Surrogate-model predictions

## Zr (10-11) (P6_3/mmc) on a CsF (110) (Fm-3m) substrate
surrogate r²SCAN+rVV10 results
remark: this method failed a lab check: work of separation
work of separation per unit area: 1.24 J m-2

## Na2Te (110) (Fm-3m) on a Pb2ZrTiO6 (100) (I4mm) [perovskite (110)] substrate
surrogate r²SCAN+rVV10 results
work of separation per unit area: 0.81 J m-2

## PrH2 (110) (Fm-3m) on a LaRu2 (110) (Fd-3m) substrate
surrogate r²SCAN+rVV10 results
work of separation per unit area: 2.65 J m-2

## Aem2 Ta3S2(010) on F-43m AlP(100)
surrogate r²SCAN+rVV10 results
remark: this method failed a lab check: work of separation
work of separation per unit area: 0.36 J m-2